amorphous Ni₆₀N₁₆Si₂₄ / ML-DFT-r2SCAN (remark: a learned potential made the glass; the modulus is about 15% above a fully relaxed glass's) / Young's modulus 140 GPa
ordered Zn₀.₂₅Hg₀.₇₅InBTe₄ (space group I4₁/amd) / ML-DFT-HSE06 / ion-clamped dielectric constant 9
Mg₄Ti₃CoCu₃Os₉ (space group C2) / ML-DFT-r2SCAN / G 91 GPa
amorphous Si68B25Co7 oxide / ML-r2SCAN+rVV10 (remark: a learned potential made the glass) / density 2.2 g/cm3
ZnHgSe (Zn fraction 0.3125)/ZnTe, strained to CdSe₀.₃₁₂₅Te₀.₆₈₇₅ (001) / ML-HSE06+SOC (remark: this method failed a lab check) / conduction band offset (ZnTe relative to Zn₀.₃₁₂₅Hg₀.₆₈₇₅Se) 1.7 eV
AlAs/In₀.₄₃₇₅Al₀.₅₆₂₅As₀.₄₃₇₅P₀.₅₆₂₅, strained to AlP (001) / ML-HSE06+SOC (remark: this method failed a lab check) / conduction band offset (In₀.₄₃₇₅Al₀.₅₆₂₅As₀.₄₃₇₅P₀.₅₆₂₅ relative to AlAs) 0.0 eV
Tc-Pt-Al compound TcPtAl₂ (space group P4/mmm), (001) facet / ML-DFT-r2SCAN / surface formation energy 2.3 J/m²
CdZnS2 (space group R3m), Zn on S's site / ML-r2SCAN+rVV10 with HSE06 band edges (remark: further charges may be stable) / acceptor ionization energy (0/-1) 2.4 eV
Ba-I, Ir as a dilute alloying solute / ML-DFT-r2SCAN / heat of solution with respect to the pure elemental solute 0.2 eV
Pd2Ir2S5 (space group P-43m) / ML-r2SCAN+rVV10 / estimated bandgap energy 0.0 eV
B₃AsSe₂ (space group R3m) / ML-DFT-HSE06 / estimated bandgap energy 2.1 eV
Ba6Ce7Ta4Mo2O30 (space group C2/m) / ML-r2SCAN+U / estimated bandgap energy 0.4 eV